At the ML-DFT-r2SCAN level, Zr2Zn2Cu5Pd20Rh3 (space group #6) shows a plasma frequency ωp of 2.97 eV.

At the ML-r²SCAN, from the Fermi surface level, V7FeSi7W (space group P4mm) shows an average plasma frequency of 2.52 eV.

At the ML-DFT-r2SCAN level, MgAgAuIn (space group #216) shows a plasma frequency ωp of 7.87 eV.

At the ML-DFT-r2SCAN level, Lu3Mg6Zr3Sn3Ru (space group #3) shows a plasma frequency ωp of 2.15 eV.

According to ML-r²SCAN, from the Fermi surface, Pt2NiAu (space group #123) has an average plasma frequency of 6.37 eV.

According to ML-DFT-r2SCAN, La2Zn (space group #139) has a plasma frequency ωp of 3.78 eV.

At the ML-r²SCAN+rVV10 level, KIn4S3 (space group #59) shows a plasma frequency ωp of 2.24 eV.

At the ML-DFT-r2SCAN level, La4Ag2Pd (space group R-3m) shows a plasma frequency ωp of 2.95 eV.

According to ML-DFT-r2SCAN, TaPd6Ga (space group #123) has a plasma frequency ωp of 2.42 eV.

According to ML-DFT-r2SCAN, MnSnGe5Te7 (space group #139) has a plasma frequency ωp of 1.51 eV.

According to ML-DFT-r2SCAN, U2GaAl3 (space group R-3m) has a plasma frequency ωp of 2.55 eV.

At the ML-r²SCAN+rVV10 level, Ba8Pt3Ag (space group #166) shows a plasma frequency ωp of 2.35 eV.

At the ML-DFT-r2SCAN level, CeRu3Si2 (space group P6/mmm) shows a plasma frequency ωp of 3.68 eV.

According to ML-DFT-r2SCAN, MgNi2Ca3 (space group P312) has a plasma frequency ωp of 2.94 eV.

According to ML-DFT-r2SCAN, LaIrFeSnAs (space group #123) has a plasma frequency ωp of 2.15 eV.

At the ML-DFT-r2SCAN level, Nb2Zn5Cu3Au5 (space group #42) shows a plasma frequency ωp of 3.92 eV.

According to ML-DFT-r2SCAN, Y5Ir2Sb (space group #140) has a plasma frequency ωp of 2.15 eV.

At the ML-DFT-r2SCAN level, BaSr3Mg4 (space group #123) shows a plasma frequency ωp of 3.77 eV.

According to ML-DFT-r2SCAN, BaTe2Ga2 (space group I4/mmm) has a plasma frequency ωp of 2.94 eV.

According to ML-r²SCAN, from the Fermi surface, Ca2Hf12Si3Ni3As4 (space group #1) has an average plasma frequency of 1.93 eV.

At the ML-r²SCAN+rVV10, from the Fermi surface level, Cu2NiAu (space group #187) shows an average plasma frequency of 5.88 eV.

At the ML-DFT-r2SCAN level, PdPtAgIn (space group #216) shows a plasma frequency ωp of 7.27 eV.

According to ML-DFT-r2SCAN, DyRhGa (space group P63/mmc) has a plasma frequency ωp of 4.90 eV.

At the ML-DFT-r2SCAN level, Sc4Hf2AsSe (space group P4/mbm) shows a plasma frequency ωp of 2.44 eV.

At the ML-r²SCAN, from the Fermi surface level, MnAl11CoB2 (space group #111) shows an average plasma frequency of 2.88 eV.

At the ML-r²SCAN+rVV10 level, Y10CSe6S3 (space group P-4m2) shows a plasma frequency ωp of 3.65 eV.

According to ML-DFT-r2SCAN, Y2Ga9Sn (space group #123) has a plasma frequency ωp of 5.84 eV.

At the ML-DFT-r2SCAN level, Y2FePt3Al4 (space group P-4m2) shows a plasma frequency ωp of 3.06 eV.

According to ML-DFT-r2SCAN, La8NiAl2 (space group #12) has a plasma frequency ωp of 2.28 eV.

According to ML-DFT-r2SCAN, Ho3Rh3Al8 (space group #71) has a plasma frequency ωp of 3.06 eV.

According to ML-DFT-r2SCAN, Sc2Ni9In (space group R-3m) has a plasma frequency ωp of 3.09 eV.

According to ML-DFT-r2SCAN, VCo2Ni6Si2 (space group Immm) has a plasma frequency ωp of 2.53 eV.